Estimates, from a fitted model

For each compound: ML-estimated longitudinal sound velocity [km/sec]; ML-estimated thermal conductivity [W/mK]
TiFe$_{0.665}$Co$_{0.5}$Sb$_{0.9}$P$_{0.1}$ (No. 216), 5.7 8.9
BaIn4Se7, 3.07 0.56
CaMn$_{1.84}$Fe$_{0.16}$As$_2$ (No. 139), 4.62 4.16
Rb2Mg2(SeO4)3, 4.37 1.77
Hf$_3$AlInN, 4.78 11.3
Re$_5$Si$_3$, 5.4 12.8
ZrSi$_2$P$_4$, 6.3 5.2
Hf$_4$N$_3$, 5.5 17.2
K$_3$As$_2$ (No. 15), 3.32 0.94
EuNiGe$_{2.55}$Si$_{0.45}$, 4.45 17.5
Mg$_3$Ni$_{20}$Si$_6$, 6.2 19.4
Eu$_2$MnSb$_2$, 3.30 1.60
SrMg(CO3)2, 6.4 3.14
AlAs0.5Sb0.5, 5.2 23.2
Na$_{0.96}$Ca$_{0.04}$Al$_{1.09}$Si$_{2.91}$O$_8$, 6.7 2.33
In$_{0.53}$Ga$_{0.37}$B$_{0.01}$Al$_{0.09}$As, 4.50 4.39